Formula	Space group	Method	E_form [eV/atom]
SnZnFN	I2_12_12_1, no. 24	ML-DFT (r2SCAN)	-0.9